Estimated by a model fitted to DFT

When Co2FeAl(110) with a ZrRh3(110) overlayer is calculated with ML-r2SCAN+rVV10, the ideal work of separation is 4.53 J/m².
When Pnma Ru4Si3(001) on Pnnm FeP2(010) is calculated with ML-r2SCAN+rVV10 (remark: this method failed a lab check: work of separation), the ideal work of separation is 3.32 J/m².
When Fd-3m MgCu2(111) on I4/mcm Ta5Ge3(110) is calculated with ML-r2SCAN+rVV10, the ideal work of separation is 3.48 J/m².
We ran ML-r2SCAN+rVV10 on P63/mmc CuS(0001) on Pnma Ir2Si(001) and found that its ideal work of separation is 2.16 J/m².
We ran ML-r2SCAN+rVV10 on TaS2(0001) with a TaB2(10-11) overlayer and found that its ideal work of separation is 1.27 J/m².
We ran ML-r2SCAN+rVV10 on Fm-3m NbC(100) on Fm-3m BaF2(110) (remark: this method failed a lab check: work of separation) and found that its ideal work of separation is 0.65 J/m².
We ran ML-r2SCAN+rVV10 on TlInSe2(110) with a RbYS2(10-11) overlayer and found that its ideal work of separation is 0.46 J/m².
We ran ML-r2SCAN+rVV10 on AuSn4(110) with an Ir(110) overlayer and found that its ideal work of separation is 3.49 J/m².